Surrogate-model predictions

| Crystal | Symmetry | Case | Method | Binding energy E_b for P_C (q = +1) + Cu_i (q = -1) -> (P_C-Cu_i) (q = 0) (energy cost of separating the pair) [eV] |
|---|---|---|---|---|
| 4H-silicon carbide | P63mc, No. 186 | Cu interstitial defect neighboring P replacing C | estimated DFT-HSE06 | 0.77 |